Learned estimates of DFT results for materials that may not exist.

InAs/Cd0.625Hg0.375Se interface (substrate: Al0.5625Ga0.4375As0.25Sb0.75(001)) | ML-HSE06+SOC (remark: this method failed a lab check) | conduction-band offset (Hg0.375Cd0.625Se minus InAs) -0.14 eV
GaAs/GaP0.6875As0.3125 interface (substrate: Al0.4375Ga0.5625As0.5625Sb0.4375(110)) | ML-HSE06+SOC (remark: this method failed a lab check) | conduction-band offset (GaAs0.3125P0.6875 minus GaAs) 0.22 eV
HgIn2PaBr6 [C2] | ML-hybrid DFT (HSE06) | estimated band-gap energy 2.52 eV
Hf6Zr3GeAs2C3 [Cmcm], neutral point defect V_Hf, Hf-rich | ML-DFT (r2SCAN) | ΔE_f 3.43 eV